Rough figures, taken from calculations and perturbed at random

Q: What does approximate HSE06 give for a nearest-neighbor pair of Hf replacing a Zr atom and Al on the Zr site in monoclinic ZrO2 (remark: the host may rearrange around Al_Zr–Hf_Zr(+1))?
A: The +1/0 level, VBM-referenced is 0.5 eV.

Q: What does approximate HSE06 give for a Sc_Hf substitution beside substitutional F on the O sublattice in monoclinic HfO2 (P21/c)?
A: The transition level above valence band (+1/0) is 0.24 eV.

Q: What does approximate HSE06 give for a missing O atom beside a C atom occupying an O site in HfZrO4 (Pc) (an ordered alloy) (remark: the host may rearrange around C_O–v_O(+6); C_O–v_O(+6) may not be converged)?
A: The ε(+6/+3) above the valence band maximum is 2.66 eV.

Task: estimate the approximate HSE06 result for a vacant Al site with the N_O substitutional defect as its nearest neighbour in θ-Al2O3 (C2/m) (remark: N_O–v_Al can rearrange into a lower defect).
Answer: energy gain upon N_O(+1) + v_Al(0) → N_O–v_Al(+1) 4.43 eV

Q: What does approximate HSE06 give for a complex of oxygen replacing a nitrogen atom and a nitrogen atom at an interstitial site in wurtzite AlN (P63mc) (remark: O_N–N_i(+2) is lower with its parts further apart; the host may rearrange around O_N–N_i(+2); the host may rearrange around O_N–N_i(+1))?
A: The +2/+1 level relative to the VBM is 0.33 eV.

Q: What does approximate HSE06 give for Al on Si's site next to interstitial Si in c-Si (remark: Al_Si–Si_i(+1) has rearranged away from the named sites)?
A: The binding energy (positive if they attract) (between neutral defects) is 1.97 eV.

Q: What does approximate HSE06 give for Mg at a Si site paired with Mg substituting for Si in 4H-SiC (P63mc) (remark: Mg_Si–Mg_Si(-4) may not be converged; Mg_Si–Mg_Si can rearrange into a lower defect)?
A: The binding energy (Fermi level at the conduction band's bottom) is -2 eV.